Machine-learning estimates, not calculations

Task: estimate the ML-r2SCAN+rVV10 result for cubic Nb3Pt(100)/AlB2-type YSi2(10-11).
Answer: work per unit area to separate the interface into two free surfaces 3.57 J/m²

Q: What does ML-r2SCAN+rVV10 give for tetragonal Sn(101)/zircon-type ZrSiO4(100) (remark: this method failed a lab check: work of separation)?
A: The work per unit area to separate the interface into two free surfaces is 0.59 J/m².

Q: What does ML-r2SCAN+rVV10 give for cubic NiAl(110)/tetragonal Co2B(101)?
A: The work per unit area to separate the interface into two free surfaces is 4.08 J/m².

Q: What does ML-r2SCAN+rVV10 give for orthorhombic NiGe(001)/β-TeO3(01-12) (remark: this method failed a lab check: work of separation)?
A: The work per unit area to separate the interface into two free surfaces is 2.79 J/m².

Task: estimate the ML-r2SCAN+rVV10 result for Fm-3m TiN(100) on I-42d CuPN2(101) (remark: this method failed a lab check: work of separation).
Answer: work per unit area to separate the interface into two free surfaces 2.07 J/m²

Q: What does ML-r2SCAN+rVV10 give for D022 NbGa3(101)/bcc Ta(110)?
A: The work per unit area to separate the interface into two free surfaces is 3.93 J/m².

Q: What does ML-r2SCAN+rVV10 give for tetragonal SrS2(112)/tetragonal BaCu2O2(001)?
A: The work per unit area to separate the interface into two free surfaces is 1.04 J/m².

Q: What does ML-r2SCAN+rVV10 give for cubic LaPt2(110)/AuCu3-type TmIn3(110)?
A: The work per unit area to separate the interface into two free surfaces is 2.64 J/m².

Task: estimate the ML-r2SCAN+rVV10 result for orthorhombic YGe3(010)/hexagonal Ru(0001).
Answer: work per unit area to separate the interface into two free surfaces 4.12 J/m²

Q: What does ML-r2SCAN+rVV10 give for Fd-3m NdMg2(111) on Immm Na2PtO2(011) (remark: this method failed a lab check: work of separation)?
A: The work per unit area to separate the interface into two free surfaces is 1.18 J/m².

Task: estimate the ML-r2SCAN+rVV10 result for monoclinic Pd7Se2(001)/pyrochlore La2Sn2O7(100) (remark: this method failed a lab check: work of separation).
Answer: work per unit area to separate the interface into two free surfaces 1.75 J/m²

Task: estimate the ML-r2SCAN+rVV10 result for fcc Cu(110)/tetragonal Ni3P(110).
Answer: work per unit area to separate the interface into two free surfaces 2.91 J/m²

Task: estimate the ML-r2SCAN+rVV10 result for cubic LiBr(100)/tetragonal Ba3TiS5(001).
Answer: work per unit area to separate the interface into two free surfaces 0.37 J/m²

Q: What does ML-r2SCAN+rVV10 give for trigonal MgCl2(0001)/rhombohedral BiI3(0001)?
A: The work per unit area to separate the interface into two free surfaces is 0.16 J/m².

Task: estimate the ML-r2SCAN+rVV10 result for B2 ErMg(100)/rock-salt PaAs(100).
Answer: work per unit area to separate the interface into two free surfaces 2.27 J/m²

Task: estimate the ML-r2SCAN+rVV10 result for cubic LaNi2(110)/tetragonal CuAlS2(110) (remark: this method failed a lab check: work of separation).
Answer: work per unit area to separate the interface into two free surfaces 2.16 J/m²